Please note that all values here are machine-learned estimates of the indicated method's results, not actual calculations or measurements. Some random noise has been added.

Within surrogate hybrid DFT (HSE06), the binding energy of the complex for neutral defects (energy released on pairing) for Ba on Ge's site next to Co on Ge's site in diamond-cubic Ge (Fd-3m) comes to 1.7 eV.
System: a pair made of the Pd interstitial and the O interstitial (Pd_i–O_i) in zinc-blende carborundum; functional: surrogate hybrid DFT (HSE06); pair binding energy (> 0 is attractive) for neutral defects: 1.9 eV.
Surrogate hybrid DFT (HSE06) complex binding energy (neutral defects, energy released on pairing) for the (Si(Sr)–Sb(O)) defect complex in tetragonal SrTiO₃ (I4/mcm): 5.08 eV.
Next is Pt (001) on rock salt-structured MgO (110) with F at 0.45 monolayer coverage where the two meet (remark: this method failed a lab check: a work of adhesion's change between two substrates), where surrogate r²SCAN+rVV10 puts the work of adhesion (energy per area to part the interface into relaxed surfaces, leaving the impurity where the energy is lower) at 1.7 J/m².
Based on surrogate hybrid DFT (HSE06), the binding energy (positive if they attract) (between neutral defects) for a complex of a Co-for-Ge substitution and the vanadium interstitial in zincblende SiGe (ordered alloy structure) is estimated at 2.55 eV.
Within surrogate DFT (r2SCAN), the segregation energy per dopant atom for interstitial Hf at the boundary between Si (110) and a film of NbGe2 (remark: an idealized interface) comes to -2.81 eV.
The surrogate hybrid DFT (HSE06) functional places the pairing energy for neutral pair from neutral constituents (> 0 is attractive) for the Mnᵢ-N_Ge complex in diamond-cubic Ge (Fd3̄m) at about 3.1 eV.
For Zn_i–Ba_Sc in cubic scandium oxide (Ia-3, #206), the binding energy (positive if they attract) (between neutral defects) at the surrogate hybrid DFT (HSE06) level of theory is 5.7 eV.
Next is the (Ag_Ge + Cd_Ge) complex in diamond-cubic germanium (Fd-3m, #227), where surrogate hybrid DFT (HSE06) puts the binding energy (positive if they attract) (between neutral defects) at 0.5 eV.
Surrogate DFT (r2SCAN) puts the segregation energy per dopant atom for a single Ru interstitial at the interface of SiGe (001) with an overlayer of LaRh2 (remark: an idealized interface) at -2.47 eV.
Checked the surrogate hybrid DFT (HSE06) E_bind (positive means attraction) for neutral defects for Y on In's site next to interstitial Na in zinc-blende InP (F-43m) and got 0.6 eV.
Surrogate DFT (r2SCAN) | vanadium at an interstitial site placed at the Be (hcp)-on-SiGe (001) interface (remark: an idealized interface) | solute segregation energy (energy with the dopant at its preferred interface site less that with it in the semiconductor) | about -1.5 eV
The surrogate hybrid DFT (HSE06) prediction for the full dissociation energy (cost of separating the cluster into a vacancy and individual dopants, all neutral) of a complex of one vacancy and two Si and two Zn on adjoining lattice sites in Ge (germanium) is about 1.8 eV.
Question: For one Ti atom in an interstitial position added to the vacancy-dopant cluster Bi4V in diamond cubic silicon (remark: all defects neutral), what is the stepwise interstitial binding energy in surrogate hybrid DFT (HSE06)? Answer: 0.60 eV.
With exchange and correlation described by surrogate hybrid DFT (HSE06), the association energy (neutral defects, isolated defects minus complex) for Nb incorporated on the Si sublattice neighboring an interstitial Ag atom in zinc-blende SiGe (#216, ordered alloy) is about 2.4 eV.
